Compound, Symmetry, Functional, Electron effective mass [m0]
K1 Li4 Na7 Sb4, Cm, ML-r²SCAN, 0.192
Br4 Cl2 K2 W1, C2/m, ML-r2SCAN+U+rVV10, 4.3
K3V(PO4)2, P-3m1, ML-r2SCAN+U, 4.8
Ba1 Cl6 Ti1, I-4, ML-r2SCAN+rVV10, 8.0
C12H12InBrCdN8, P4/n, ML-r2SCAN+rVV10, 3.7
Rb5 Te3, I4/m, ML-r2SCAN+rVV10, 0.36
Cl5 In1 Sn1 Zn1, C2/c, ML-r2SCAN+rVV10, 1.10
Ba1 Br2 Ca1 H2 O2, P3m1, ML-r²SCAN, 0.39
CuPtO3, P-1, ML-r2SCAN+U, 4.2
KCaNbO4, Cmcm, ML-r²SCAN, 0.89
F10 H18, P21/c, ML-r2SCAN+rVV10, 0.75
Br6 Na2 Sn1, P-31m, ML-HSE06 with spin-orbit coupling where it matters, 0.64
Al2Ge2O7, P-1, ML-r²SCAN, 0.39
Cl5 Cs2 F1 Nb1, I4mm, ML-r2SCAN+rVV10, 8.3
Bi1 O6 Ru1 Ti1, P312, ML-r2SCAN+rVV10, 2.50
Ba8Ga2Ag2Se3S9, P21/c, ML-r2SCAN+rVV10, 0.66
CsRbY2Cu2Cl12, C2/c, ML-r2SCAN+rVV10, 23.6
NaVO(AsO4), P21/c, ML-r2SCAN+U, 3.1
Cs2GdScSe4, P-3m1, ML-r2SCAN+rVV10, 0.65
Br2 Cl1 Cs1 Pb1, Cmcm, ML-r2SCAN+rVV10, 0.57
Cs1 P2 S2 Se5 Y1, C2, ML-r2SCAN+rVV10, 0.66
Sm9Y3Sc4O24, R-3, ML-r²SCAN, 0.74
B8 C1 O1, Cm, ML-r2SCAN+rVV10, 0.64
LiAgSe, Pnma, ML-r²SCAN, 0.197